Estimates, from a fitted model

For each compound: ML-estimated fundamental gap [electron-volts]; ML-estimated incompressibility [GPa]; ML-estimated thermal conductivity [W/mK]; ML-estimated atomic volume [Å³]; ML-estimated Debye temperature [K]
VHgS3 (C2/m) = 1.2, 38.3, 0.84, 20.6, 200
Li8Nb2Te9 = 1.8, 13.6, 1.74, 29.3, 150
Sr2Zn3Si2P6 = 1.6, 66, 2.54, 20.9, 370
elpasolite Cs2ScAgBr6 = 3.5, 21.9, 0.405, 33.2, 150
CdCr2Te4 (I-4) = 0.64, 57, 2.03, 27.5, 190
K2SnP2S6 = 2.6, 18.2, 0.94, 25.9, 200
P5HBr4Cl5O = 3.0, 9.2, 1.07, 26.8, 140
Cr(OH)2 = 2.7, 57, 4.05, 8.23, 510
KAlTe3O8 = 4.1, 36.6, 1.44, 15.87, 290
Ba3.92Ca0.08As2.6 = 0.9, 33.9, 0.73, 36.4, 170
As5Cd2Eu5F = 0.64, 53, 1.31, 25.7, 230
EuTm0.25Er0.75CuS3 = 1.8, 61, 1.27, 21.4, 270
Sr2Al2Se5 = 3.3, 42.2, 0.91, 26.8, 230
Si0.24TePb0.76 = 0.60, 33.0, 0.87, 32.2, 160
PbFBr0.7I0.3 = 3.2, 34.5, 0.52, 23.7, 140
SnSe0.99I0.01 = 0.9, 32.8, 1.50, 26.9, 190